Estimates, from a fitted model

# ML-estimated fundamental gap [eV]; ML-estimated thermal conductivity [W/(m K)]
Sr9Hf3Sn2Se19 is 1.72 0.59
Bi1.98Sn0.02Te2Se is 0.28 0.87
Cs2TaAgSe4 is 2.29 0.57
Cs2AgTe4V is 0.90 0.54
NaLu(SnS3)2 is 1.75 1.29
Na2V2CuO7 is 2.04 2.30
PrVZn2O6 is 2.76 2.12
MgSnP2 is 1.92 7.8